Machine-learning estimates, not calculations

Ti at a site normally held by Hf as a nearest neighbour of Ag on the Hf sublattice in m-HfO2 was studied in ML-estimated HSE06, where its binding energy (Fermi level at the conduction band's bottom) equals -0.79 eV.